Predictions of a model fitted to DFT (not first-principles results):

formula & symmetry & case & functional & result \\
\hline
MgCrO4 & Cmcm & - & ML-r²SCAN+U & B0 72 GPa \\
LaPtAgAl2 & P4/nmm & (001) surface & ML-DFT-r2SCAN & surface energy per unit area 1.29 J m⁻² \\
GaCr3VSe8 & R3m & - & ML-DFT-HSE06 & estimated band gap 0.55 eV \\
Mg4NbZnCdAu & Pmmm & - & ML-DFT-r2SCAN & ΔEf -0.14 eV per atom \\